Estimates, from a fitted model

# ML-estimated Vickers hardness [HV]; ML-estimated melting temperature [K]; ML-estimated shear modulus G [GPa]; ML-estimated room-temperature thermal conductivity [W/(m K)]
Mo4Y2P3Ag3 = 635 1637 70 7.2
TlKO2 = 235 1383 36 3.19
CaN = 484 1451 39 5.4
Ni14Fe2Sm = 387 1569 75 32.7
Fe0.74Ni0.26B = 1551 1704 130 15.8
Ca2MgPd2 = 286 1106 25 71
Ni2.672Au0.48Sn0.636Pb0.212 = 405 1308 53 21.6
Mn2Ge = 512 1212 51 7.0
B1.52Mn1.48 = 2074 2115 160 38.3
BFe2Ir4Sc2 = 975 1882 100 7.1
Pd0.96Pt0.02B0.01Bi1.01Ag0.03Se0.94S0.02 = 279 975 27 6.1
NbZr4C5 = 2713 3572 180 30.3
IrTiAlMn = 1022 1879 110 14.5
YCrP4 = 877 1499 78 5.3
Mg2O = 416 1699 49 59
KCsP2Se8 = 101 726 7.1 0.67
CuCoNb = 767 1398 75 24.0
Mn5B2 = 1464 1656 130 8.9
MgGeP2 = 817 1318 33 21.5
ordered Hf0.2Ti0.8C = 2856 3358 190 34.0
Na2Ba2SiSe5 = 201 1281 16 0.73
Ti0.9Zr0.1C = 2974 3185 180 34.5
Zr2SbS = 498 2044 58 13.6
WMoVZrTi = 593 1892 59 19.8
Zr0.49Ti1.51O4 = 952 2046 80 3.15
Sc2Ba7Te7Se15 = 178 1185 19 0.74
Pt4Ho5Si14 (P21/c) = 669 1676 67 16.6
MnCrGeIr = 626 1586 62 4.45
NbTiZrHfTe = 497 1853 55 10.5
Al2Gd3K9F24 = 175 1167 20 1.41
NbSrZr = 169 1385 18 14.7
Ga0.15FeIn1.85S4 = 332 1348 23 2.20